Estimated by a model fitted to DFT

| Compound | Method | Remark | W_sep [J/m2] |
|---|---|---|---|
| Fm-3m Au(100) on Pnma SrSnO3(101) | ML-r2SCAN+rVV10 | this method failed a lab check: work of separation | 1.2 |
| rhombohedral AlF3(01-12) covered by orthorhombic InI(010) | ML-r2SCAN+rVV10 | - | 0.2 |